{"formula": "monoclinic Au2ZnF8", "sg": "P21/c, no. 14", "case": "S atom occupying a F lattice site", "xc": "ML-HSE", "remark": "further charges may be stable", "(-1/0) defect level above the top of the valence band [eV]": 3.37}
{"formula": "monoclinic Ta3OI7", "sg": "Cm, no. 8", "xc": "ML-r2SCAN+rVV10", "estimated E_gap [eV]": 0.87}